formula, symmetry, theory, modulus of elasticity [GPa]
Bi1 C2 Ni1 Zr4, "Amm2, No. 38", ML-r²SCAN, 173
B4 Bi1 O12 Sc3, "R32, No. 155", ML-r²SCAN, 156